Estimated by a model fitted to DFT

1. cubic Co (111)/orthorhombic SrV₂O₆ (100): ML-estimated r2SCAN+rVV10 (remark: this method failed a lab check: work of separation) work of separation 0.65 J/m2
2. Rh(001) on Ti-ended Ti2AlC(0001) (211 MAX structure): ML-estimated r2SCAN+rVV10 (remark: this method has passed no lab check, and failed one on pairs that react) work of separation 6.51 J/m2
3. hexagonal HfB₂ (10-11)/trigonal BiPO₄ (10-10): ML-estimated r2SCAN+rVV10 (remark: this method failed a lab check: work of separation) work of separation 1.59 J/m2
4. Fm-3m Pt(110) on Fm-3m ScAs(100): ML-estimated r2SCAN+rVV10 work of separation 3.24 J/m2
5. monoclinic TiO (001)/cubic CoSi₂ (110): ML-estimated r2SCAN+rVV10 work of separation 2.5 J/m2
6. cubic TiN (100)/orthorhombic NiSi (001): ML-estimated r2SCAN+rVV10 work of separation 1.73 J/m2
7. tetragonal AgLaOS (102)/orthorhombic CaCl₂ (010): ML-estimated r2SCAN+rVV10 work of separation 0.71 J/m2
8. orthorhombic NiB (010)/cubic CoSi (100): ML-estimated r2SCAN+rVV10 work of separation 2.87 J/m2
9. cubic TmMg (100)/cubic ThN (100): ML-estimated r2SCAN+rVV10 work of separation 2.63 J/m2
10. cubic YH₂ (111)/TiSi₂ (021) (Cmcm): ML-estimated r2SCAN+rVV10 work of separation 1.87 J/m2
11. Fm-3m Co(100) on P4/mmm MnPd(001): ML-estimated r2SCAN+rVV10 work of separation 4.4 J/m2
12. orthorhombic VB (001)/orthorhombic Ni₂Ge (101): ML-estimated r2SCAN+rVV10 work of separation 4.62 J/m2
13. cubic K₂PtCl₆ (100)/cubic MgTe₂ (100): ML-estimated r2SCAN+rVV10 work of separation 0.32 J/m2
14. cubic HoRh (110)/cubic KI (110): ML-estimated r2SCAN+rVV10 (remark: this method failed a lab check: work of separation) work of separation 0.71 J/m2
15. Fm-3m Pt(111) on Pnma SrCaGe(100): ML-estimated r2SCAN+rVV10 (remark: this method failed a lab check: work of separation) work of separation 2.01 J/m2
16. cubic Cu (111)/orthorhombic TiGe₂ (111): ML-estimated r2SCAN+rVV10 work of separation 2.18 J/m2